Surrogate-model predictions

* Fe (110) bonded to LaInO3 (010): estimated r2SCAN+rVV10 (remark: this method failed a lab check: a work of adhesion's change between two substrates) work of separation 2.4 J/m²
* Fm-3m Pd (110) on a Pnma BaBr2 (101) substrate: estimated r2SCAN+rVV10 (remark: this method failed a lab check: work of separation) work of separation 0.9 J/m²
* P63/mmc Mo2GaC (0001) on a Fm-3m TaN (100) substrate: estimated r2SCAN+rVV10 work of separation 4.2 J/m²
* P6422 TaSi2 (10-10) on a P-4m2 HgCdTe2 (001) [zincblende (100)] substrate: estimated r2SCAN+rVV10 (remark: this method failed a lab check: work of separation) work of separation 1.4 J/m²
* CoAl(110) on KCl(001) (rock salt structure): estimated r2SCAN+rVV10 (remark: this method failed a lab check: a work of adhesion's change between two substrates) work of separation 0.4 J/m²
* Pm-3m AuZn (110) on a Fm-3m NbN (100) substrate: estimated r2SCAN+rVV10 work of separation 1.7 J/m²
* P63/mmc LiO (10-12) on a P42/mnm TiO2 (110) substrate: estimated r2SCAN+rVV10 work of separation 0.8 J/m²
* Fm-3m ThN(110) on Pm-3m TbHg(111): estimated r2SCAN+rVV10 work of separation 2.5 J/m²
* I41md NbP (001) on a P63/mmc Hf (10-11) substrate: estimated r2SCAN+rVV10 work of separation 4.3 J/m²
* C2/c BiVO4(110) on Pnma BiCuS2(001): estimated r2SCAN+rVV10 work of separation 0.4 J/m²
* P21/c ZnAs2 (100) on a Fm-3m NaCl (100) substrate: estimated r2SCAN+rVV10 work of separation 0.2 J/m²
* Cu(001) on N-ended Ti3AlN(111) (antiperovskite structure): estimated r2SCAN+rVV10 (remark: this method has passed no lab check, and failed one on pairs that react) work of separation 2.8 J/m²
* Ibam SiSe2 (100) on a P-3m1 Er2O2Se (01-11) substrate: estimated r2SCAN+rVV10 work of separation 0.2 J/m²
* P-31m Ta2N (10-10) on a P42/mnm SnO2 (100) substrate: estimated r2SCAN+rVV10 (remark: this method failed a lab check: work of separation) work of separation 3.6 J/m²
* P6/mmm LaGa2(0001) on Fm-3m Yb(111): estimated r2SCAN+rVV10 work of separation 2.2 J/m²
* Fm-3m HoN (100) on a R-3m NaHF2 (01-12) substrate: estimated r2SCAN+rVV10 work of separation 0.6 J/m²